Estimated by a model fitted to DFT

Calculations on orthorhombic NiGe(001) on monoclinic NbTe₂(10-1) with surrogate r²SCAN+rVV10 yield a work of separation of 0.69 J/m².

With surrogate r²SCAN+rVV10, we obtain for orthorhombic ScSi(001) on tetragonal Ti₄O₅(100) a work of separation of 2.01 J/m².

Calculations on the CuPd(110)/LiAlO₂(100) (γ-LiAlO2 structure) interface with surrogate r²SCAN+rVV10 (remark: this method failed a lab check: a work of adhesion's change between two substrates) yield a work of separation of 0.76 J/m².

Calculations on P63/mmc Nb2GaC(0001) on Pm-3m YbPd(111) with surrogate r²SCAN+rVV10 yield a work of separation of 3.46 J/m².

With surrogate r²SCAN+rVV10, we obtain for Pnma Pd3B(110) on R32 Ni3Se2(10-11) a work of separation of 1.86 J/m².

Calculations on Pm-3m ZrRu(100) on P-3m1 Co2AlSi2(11-20) with surrogate r²SCAN+rVV10 yield a work of separation of 4.19 J/m².

With surrogate r²SCAN+rVV10, we obtain for Fm-3m Rh2P(100) on Fd-3m ZrW2(111) a work of separation of 6.11 J/m².

Calculations on Fm-3m Au(110) on P21/c Pb2O3(10-1) with surrogate r²SCAN+rVV10 (remark: this method failed a lab check: work of separation) yield a work of separation of 1.16 J/m².

Calculations on cubic YAg(111) on cubic Mo(110) with surrogate r²SCAN+rVV10 yield a work of separation of 2.92 J/m².

Calculations on orthorhombic ZrSi₂(010) on cubic C(100) with surrogate r²SCAN+rVV10 (remark: this method failed a lab check: work of separation) yield a work of separation of 5.14 J/m².

With surrogate r²SCAN+rVV10, we obtain for cubic TiRe(100) on orthorhombic AlGaN₂(010) [wurtzite (10-10)] (remark: this method failed a lab check: work of separation) a work of separation of 3.08 J/m².

Calculations on W(100) [Im-3m] on orthorhombic SrNbO₃(010) with surrogate r²SCAN+rVV10 yield a work of separation of 3.16 J/m².

Calculations on rhombohedral Sb(0001) on GaSe(0001) [P-6m2] with surrogate r²SCAN+rVV10 (remark: this method failed a lab check: work of separation) yield a work of separation of 0.22 J/m².

With surrogate r²SCAN+rVV10, we obtain for tetragonal MgF₂(100) on tetragonal BiOF(001) a work of separation of 0.62 J/m².

With surrogate r²SCAN+rVV10, we obtain for I-42d CuInSe2(110) on Fm-3m NaCl(100) a work of separation of 0.29 J/m².

Calculations on Fm-3m Ag(110) on Fm-3m VH2(110) with surrogate r²SCAN+rVV10 yield a work of separation of 2.23 J/m².

Calculations on orthorhombic ZrSi(001) on hexagonal SrAg₅(10-10) with surrogate r²SCAN+rVV10 yield a work of separation of 2 J/m².

With surrogate r²SCAN+rVV10, we obtain for I41md NbP(101) on P-3m1 ThCu2P2(10-11) (remark: this method failed a lab check: work of separation) a work of separation of 1.61 J/m².

With surrogate r²SCAN+rVV10, we obtain for Pm-3m Ti3InN(111) on Im-3m Cs(110) a work of separation of 0.9 J/m².

With surrogate r²SCAN+rVV10, we obtain for Au(001) on Al2SiO5(101) (andalusite structure) (remark: this method failed a lab check: a work of adhesion's change between two substrates) a work of separation of 0.64 J/m².

Calculations on cubic ZrN(100) on tetragonal RuO₂(100) with surrogate r²SCAN+rVV10 yield a work of separation of 3.15 J/m².

With surrogate r²SCAN+rVV10, we obtain for I-42d AgAlS2(110) on P21/c NdPO4(010) a work of separation of 0.94 J/m².

Calculations on Fm-3m Co2MnSn(111) on C2/m AlNbO4(001) with surrogate r²SCAN+rVV10 (remark: this method failed a lab check: work of separation) yield a work of separation of 1.21 J/m².

Calculations on I41md NbP(101) on C2/c Lu2SiO5(10-1) with surrogate r²SCAN+rVV10 (remark: this method failed a lab check: work of separation) yield a work of separation of 1.07 J/m².

With surrogate r²SCAN+rVV10, we obtain for trigonal MgBe₂N₂(0001) on hexagonal ScAl₃C₃(0001) a work of separation of 0.89 J/m².

With surrogate r²SCAN+rVV10, we obtain for the Ru(0001)/Al-terminated Ta₂AlC(0001) (211 MAX structure) interface (remark: this method has passed no lab check, and failed one on pairs that react) a work of separation of 4.69 J/m².

With surrogate r²SCAN+rVV10, we obtain for monoclinic NdCuS₂(001) on tetragonal GdVO₄(100) a work of separation of 0.87 J/m².

With surrogate r²SCAN+rVV10, we obtain for the RuAl(110)/ThO₂(111) (fluorite structure) interface (remark: this method failed a lab check: a work of adhesion's change between two substrates) a work of separation of 1.27 J/m².

Calculations on Fm-3m Ir(111) on Cmcm BaZnOS(010) with surrogate r²SCAN+rVV10 (remark: this method failed a lab check: work of separation) yield a work of separation of 1.42 J/m².

With surrogate r²SCAN+rVV10, we obtain for cubic Co₂FeAl(110) on TiSi₂(001) [Fddd] a work of separation of 3.91 J/m².

With surrogate r²SCAN+rVV10, we obtain for cubic NbO(100) on tetragonal CuAl₂(211) a work of separation of 3.17 J/m².

With surrogate r²SCAN+rVV10, we obtain for cubic InTe(100) on orthorhombic Zr₃AlN(001) a work of separation of 2.2 J/m².